Calculated results with some random noise added

{"compound": "beta-gallium oxide", "space_group": "C2/m", "system": "complex of N at the O position and N at the O position", "method": "approximate hybrid DFT (HSE06)", "(3+/2+) defect level above the top of the valence band [eV]": 1.3}
{"compound": "o-hafnium oxide", "space_group": "Pca2_1", "system": "complex of C at the O position and Ta at the Hf position", "method": "approximate hybrid DFT (HSE06)", "remark": "the host may rearrange around C_O–Ta_Hf(+5)", "(5+/3+) defect level above the top of the valence band [eV]": 2.45}
{"compound": "4H-silicon carbide", "system": "complex of B at the Si position and Cl at the C position", "method": "approximate hybrid DFT (HSE06)", "(0/-) defect level above the top of the valence band [eV]": 2.98}
{"compound": "α-alumina", "system": "complex of Y at the Al position and Zn at the Al position", "method": "approximate hybrid DFT (HSE06)", "(0/-) defect level above the top of the valence band [eV]": 1.78}
{"compound": "diamond cubic silicon", "space_group": "Fd-3m", "system": "substitutional Ag dopant", "method": "approximate hybrid DFT (HSE06)", "remark": "at or just beyond a band edge in HSE06", "(2+/+) defect level above the top of the valence band [eV]": 0.23}
{"compound": "monoclinic zirconia", "system": "complex of C at the O position and La at the Zr position", "method": "approximate hybrid DFT (HSE06)", "(-/3-) defect level above the top of the valence band [eV]": 2.97}